Q: What does ML-r2SCAN+rVV10 give for Al2Cd3Se6 (R3)?
A: The highest zone-center longitudinal optical phonon frequency is 390 cm-1.

Task: estimate the ML-r2SCAN meta-GGA result for O2Ru3 (I4/mmm).
Answer: reflectivity at 650 nm 61.0 %

Task: estimate the ML-HSE06+D3 result for Be4BO4N (R3m).
Answer: estimated smallest valence-to-conduction band separation at the same k-point 8.12 eV

Q: What does ML-r2SCAN meta-GGA give for a neutral vacant Sr site in C8O6Po3SrTi10 (P-6m2) (Sr-rich)?
A: The change in total magnetic moment is -0.01 Bohr magnetons.